# Properties predicted by machine learning for real and hypothetical materials (not calculations)

ML-r2SCAN+rVV10 predicts that the Ti₃C₂Cl₂/1L MoSi₂N₄ junction has a unrelaxed work of separation of 0.3 J/m². an ML model of an optimally tuned hybrid with spin-orbit coupling predicts that Cs₂La₂(SeO₃)(MoO₃)I₄ in Pm has a predicted band gap of 4.2 eV. ML-DFT (r2SCAN) gives a-FeTiGaB (atomic ratio Fe:Ti:Ga:B = 34:32:11:23) (remark: a learned potential made the glass) a formation energy of -0.2 eV/atom. ML-r2SCAN+rVV10 with HSE06 band edges gives a film of ZrS₂(0001) on trigonal SiO₂(10-10) a valence offset (film less substrate) of 3.2 eV. ML-r2SCAN with HSE06 band edges gives a Bi antisite on the Y site (BiY) in Y₂BiSb₃Br₂O₈ in C2/m (under the most favorable growth conditions for the defect) (remark: further charges may be stable) a formation energy with Fermi level in mid gap of 0.1 eV. ML-r2SCAN with HSE06's shift predicts that amorphous Si57P28Co15 oxide (remark: a learned potential made the glass; this method failed a lab check) has a predicted Tauc gap of 5.0 eV. ML-HSE06 with spin–orbit coupling gives the interface of InAlN (In content 25%) with AlGaN (Al content 56.25%) on GaN(0001) (remark: this method failed a lab check) a hole barrier from the first layer into the second of 0.2 eV. ML-DFT (r2SCAN) gives LaScO₃ in Pm-3m an electron effective mass of 0.8 m_e. ML-DFT (r2SCAN) gives La₂S₃ in Fddd a static dielectric constant of 15. ML-DFT (r2SCAN) gives SrCa₃Mg(110) surface in Pm-3m a surface energy of 0.5 J/m2. ML-DFT (r2SCAN) gives YCuSnSe3 in Cc (remark: without LO-TO splitting) a highest zone-center phonon of 210 cm-1. an ML model of a dielectric-dependent hybrid with spin–orbit coupling predicts that β-Al0.5In0.5GaO3/β-Al0.5In0.25Ga1.25O3 on β-In0.25Ga1.75O3(010) (remark: this method failed a lab check) has an electron barrier from the first layer into the second of 0.3 eV. ML-r2SCAN+U predicts that SbNi₂LuO₆ in R3 has a hole mass of 8 m_e. an ML model of a dielectric-dependent hybrid with spin–orbit coupling gives the interface of β-Al₀.₂₅In₀.₂₅Ga₁.₅O₃ with β-(In₀.₁₂₅Ga₀.₈₇₅)₂O₃ on β-Ga₂O₃(001) (remark: this method failed a lab check) a hole barrier from the first layer into the second of 0.0 eV. ML-DFT (r2SCAN) predicts that Rb₃Na₃Sn₅Hg₃Te₁₂S₂(230) surface in Pmn2₁ (from the bulk band edges) has an ionization potential of 4.9 eV. ML-r2SCAN+rVV10 gives LaMg(100) deposited on Ba₂BiSbO₆(01-12) (remark: this method failed a lab check) a work of separation of 3.1 J/m². an ML model of a dielectric-dependent hybrid with spin–orbit coupling gives the interface of KTaO₃ with BaZr₀.₂₅Ti₀.₇₅O₃ on BiAl₀.₂₅Sc₀.₇₅O₃(001) (remark: this method failed a lab check) an electron barrier from the first layer into the second of -0.2 eV. an ML model of a dielectric-dependent hybrid with spin–orbit coupling predicts that the interface of KNbO₃ with NaTaO₃ on KTa₀.₇₅Nb₀.₂₅O₃(001) (remark: this method failed a lab check) has a hole barrier from the first layer into the second of 0.2 eV. ML-r2SCAN+rVV10 predicts that LaPSe₃S(010) surface in P-1 (from the bulk band edges) has an ionization potential of 6.1 eV. ML-r2SCAN+rVV10 predicts that Na₂BrCl(10-17) surface in R-3m has an ionization potential of 6.6 eV. ML-r2SCAN+rVV10 predicts that Sc31GaSe32S16 in C2/m has a hole mass of 0.9 m_e. ML-DFT (r2SCAN) predicts that MgHgSeS in R3m has an electronic permittivity by r2SCAN of 6.8. ML-hybrid DFT (HSE06) gives V₂O₃(SO₄)₂ in C2 a predicted band gap of 3.1 eV. ML-r2SCAN with HSE06 band edges predicts that Br on O's site in Ba2TiO4 in P21/c (remark: further charges may be stable) has a transition level above valence band (+1/0) of 4.3 eV.